Machine-learning estimates, not calculations

ML-estimated r2SCAN+rVV10 gives cubic Ca(110)/AlB2-type ThNi₂(0001) an interface separation energy of 2.82 J/m^2.
ML-estimated r2SCAN+rVV10 gives cubic Pd₃Sn(100)/tetragonal Cu₂HgSiTe₄(001) (remark: this method failed a lab check: work of separation) an interface separation energy of 1.76 J/m^2.